1. InAs0.9375Sb0.0625/In0.5Al0.5As on InP(001): ML-HSE06+SOC (remark: this method failed a lab check) CBO (In0.5Al0.5As − InAs0.9375Sb0.0625) 0.70 eV